1. MgO–Al2O3–SiO2–Ta2O5 glass (42.9 mol% MgO, 16.9 mol% Al2O3, 27.3 mol% SiO2, 13 mol% Ta2O5): ML-r2SCAN (remark: a learned potential made the glass) estimated band gap including tail states 4.07 eV
2. Ga18As55Se27 glass (at.%): ML-r²SCAN+D3 (remark: a learned potential made the glass) estimated Eg excluding tail states 1.47 eV
3. Ge25Si15Se60 glass (at.%): ML-HSE06 (remark: a learned potential made the glass) estimated Eg excluding tail states 2.37 eV
4. Ge58Sb16Se26 glass (at.%): ML-r²SCAN+D3 (remark: a learned potential made the glass) estimated Eg excluding tail states 1.17 eV
5. Si0.91Ta0.09O1.51N0.35 glass: ML-r2SCAN (remark: a learned potential made the glass) estimated band gap including tail states 2.79 eV
6. SiO2–Ga2O3 glass (90.7 mol% SiO2, 9.3 mol% Ga2O3): ML-HSE06 (remark: a learned potential made the glass) estimated band gap including tail states 5.69 eV
7. Si27Te27Se46 glass (at.%): ML-r²SCAN+D3 (remark: a learned potential made the glass) estimated Eg excluding tail states 1.74 eV
8. Ge0.68Sr0.32O1.18N0.33 glass: ML-HSE06 (remark: a learned potential made the glass) estimated band gap including tail states 3.69 eV
9. Si4As48Te48 glass (at.%): ML-HSE06 (remark: a learned potential made the glass) estimated Eg excluding tail states 1.41 eV
10. amorphous Si75Mg25 oxynitride with 30% N: ML-HSE06 (remark: a learned potential made the glass) estimated band gap including tail states 4.45 eV
11. amorphous Si72Al24La4 oxide: ML-HSE06 (remark: a learned potential made the glass) estimated band gap including tail states 5.82 eV
12. Ge36Te24Se40 glass (at.%): ML-r²SCAN+D3 (remark: a learned potential made the glass) estimated Eg excluding tail states 1.23 eV
13. amorphous Ge24Si11Se65: ML-r²SCAN+D3 (remark: a learned potential made the glass) estimated Eg excluding tail states 1.76 eV
14. Ga7As20Te73 glass (at.%): ML-r²SCAN+D3 (remark: a learned potential made the glass) estimated Eg excluding tail states 0.93 eV
15. Ge39As28S33 glass (at.%): ML-HSE06 (remark: a learned potential made the glass) estimated Eg excluding tail states 1.78 eV
16. amorphous As13Sb11Se76: ML-HSE06 (remark: a learned potential made the glass) estimated Eg excluding tail states 1.82 eV
17. amorphous Si80Ti14Ta6 oxide: ML-r2SCAN (remark: a learned potential made the glass) estimated band gap including tail states 3.85 eV
18. As38Te14S48 glass (at.%): ML-HSE06 (remark: a learned potential made the glass) estimated Eg excluding tail states 2.17 eV
19. Al2O3–SiO2–La2O3 glass (48.8 mol% Al2O3, 34.7 mol% SiO2, 16.5 mol% La2O3): ML-HSE06 (remark: a learned potential made the glass) estimated band gap including tail states 5.49 eV
20. As11Te80Se9 glass (at.%): ML-r²SCAN+D3 (remark: a learned potential made the glass) estimated Eg excluding tail states 0.90 eV
21. Ge13As48Se6S33 glass (at.%): ML-HSE06 (remark: a learned potential made the glass) estimated Eg excluding tail states 2.14 eV
22. Si0.44Ta0.42La0.14O1.18N0.64 glass: ML-r2SCAN (remark: a learned potential made the glass) estimated band gap including tail states 2.63 eV
23. SiO2–Al2O3–Sc2O3 glass (75.8 mol% SiO2, 17.4 mol% Al2O3, 6.8 mol% Sc2O3): ML-HSE06 (remark: a learned potential made the glass) estimated band gap including tail states 5.69 eV
24. Si0.59Al0.41O1.61N0.12 glass: ML-r2SCAN (remark: a learned potential made the glass) estimated band gap including tail states 4.05 eV